These calculated values have been blurred a little, so none is exact.

Approximate HSE puts the pair binding energy (neutral defects, positive = bound) for Si on Ge's site next to Si on Ge's site in rutile GeO2 (P42/mnm) at about -0.32 eV.
Approximate HSE pair binding energy (neutral defects, positive = bound) for F on S's site next to Se on S's site in 2H-MoS2 (P63/mmc) (remark: F_S–Se_S(0) has its parts in two layers): about -0.1 eV.
With approximate HSE, the pair binding energy (neutral defects, positive = bound) for substitutional nitrogen next to substitutional sulfur in cubic C (Fd-3m, cubic) is about 2.3 eV.
As for substitutional oxygen next to a carbon self-interstitial in diamond (C), the pair binding energy (neutral defects, positive = bound) with approximate HSE comes out at about 9.25 eV.
For the pair binding energy (neutral defects, positive = bound) for lithium replacing beryllium next to lithium replacing beryllium in bromellite (BeO), the approximate HSE value is 0.5 eV.
The pair binding energy (neutral defects, positive = bound) that approximate HSE assigns to the hydrogen interstitial next to the nitrogen interstitial in m-HfO₂ (remark: H_i–N_i can rearrange into a lower defect; N_i can rearrange into a lower defect) is 3.59 eV.
The pair binding energy (neutral defects, positive = bound) obtained with approximate HSE for iron replacing gallium next to the beryllium interstitial in GaN is 2.1 eV.
